## Ca2N2Se in P-1, triclinic
ML-r2SCAN + SOC results
r2SCAN gap with the coupling: 0.84 eV